{"formula": "amorphous Si97Sc3 oxide", "xc": "ML-r²SCAN", "remark": "a learned potential made the glass", "static dielectric constant": 3.92}
{"formula": "amorphous Si17Te11Ge17Se55", "xc": "ML-r²SCAN+rVV10", "remark": "a learned potential made the glass", "Young's modulus [GPa]": 15.6}
{"formula": "Pm-3m PrMg(111) on P4/nmm BaHI(001)", "xc": "ML-r²SCAN+rVV10", "remark": "this method failed a lab check", "work of separation [J/m²]": 0.45}
{"formula": "Sn (100)/Si₃Ge (210) [diamond structure (310)] junction", "xc": "ML-r²SCAN+rVV10", "remark": "this method failed a lab check", "work of separation [J/m²]": 1.46}
{"formula": "Zr₂Ta₆CuGe₃", "sg": "I4/mmm, no. 139", "xc": "ML-r²SCAN", "shear modulus [GPa]": 67}
{"formula": "Mn12NbGaCo9Pd", "sg": "P63/mmc", "xc": "ML-PBEsol", "resistivity at 300 K [μΩ cm]": 72}
{"formula": "non-crystalline In₀.₅₅Zn₀.₂₉Al₀.₀₉Ga₀.₀₇O₁.₃₅₅", "xc": "ML-r²SCAN+rVV10", "remark": "a learned potential made the glass", "density [g/cm³]": 6.16}
{"formula": "In2La3Br8", "sg": "P-1", "xc": "ML-r²SCAN+U+rVV10", "remark": "without LO-TO splitting", "highest zone-center phonon [cm-1]": 172}
{"formula": "Ga7FeRe2Sn2", "sg": "P-1", "xc": "ML-r²SCAN", "shear modulus [GPa]": 57}
{"formula": "Hf (0001)/KBr (110) interface", "xc": "ML-r²SCAN+rVV10", "remark": "this method failed a lab check", "work of separation [J/m²]": 0.58}
{"formula": "a-SiO₂/a-HfO₂ (Rb oxide layer, 10.9×10¹⁴ cations cm⁻²)", "xc": "ML-r²SCAN", "remark": "a learned potential made the glass; this method failed a lab check; the HfO2 is largely crystalline", "threshold shift [V]": -2.192}
{"formula": "CdAlSiAs₃(001) surface", "sg": "Cc, no. 9", "xc": "ML-r²SCAN", "ionization potential [eV]": 5.31}
{"formula": "Lu35Si21TcN8", "sg": "P1", "xc": "ML-r²SCAN", "mean linear thermal expansion at 300 K [ppm/K]": 8.6}
{"formula": "ThGe(100) surface", "sg": "Pnma, no. 62", "xc": "ML-r²SCAN", "work function [eV]": 2.97}
{"formula": "YIn₃ contact to c-BN (110)", "xc": "ML-r²SCAN with HSE06 band edges", "remark": "this method failed a lab check", "electron barrier [eV]": 2.30}
{"formula": "TiAl₃ contact to β-Ga₂O₃ (2̄01)", "xc": "ML-r²SCAN with HSE06 band edges", "remark": "this method failed a lab check", "electron barrier [eV]": -0.35}
{"formula": "Y₃CF₃", "sg": "Cmc2₁, no. 36", "xc": "ML-r²SCAN+U", "plasma frequency [eV]": 2.19}
{"formula": "Mo₂B contact to 6H-SiC (0001̄)", "xc": "ML-r²SCAN", "interface energy [J/m²]": 2.49}
{"formula": "MgSb₂O₄", "sg": "Pbcn, no. 60", "case": "at T = 300 K", "xc": "ML-r²SCAN", "isotopically pure lattice thermal conductivity [W/(m K)]": 3.22}
{"formula": "Mg₂Ge (110)/Ba₂SnO₄ (001) junction", "xc": "ML-r²SCAN+rVV10", "remark": "this method failed a lab check", "work of separation [J/m²]": 0.76}
{"formula": "Ba3LaAlSiO8", "sg": "Pc", "xc": "ML-HSE06", "electronic permittivity": 3.32}
{"formula": "Cu₂CdGeSe₄(010) surface", "sg": "Pmn2₁, no. 31", "xc": "ML-r²SCAN", "ionization potential [eV]": 5.02}
{"formula": "Ni₂CdGeS₄(010) surface", "sg": "Pmn2₁, no. 31", "case": "from the bulk band edges", "xc": "ML-r²SCAN", "ionization potential [eV]": 5.21}
{"formula": "I4/mcm Ba3SiO5(112) on Fd-3m La2Zr2O7(110)", "xc": "ML-r²SCAN+rVV10 with HSE06 band edges", "valence offset (film less substrate) [eV]": 1.55}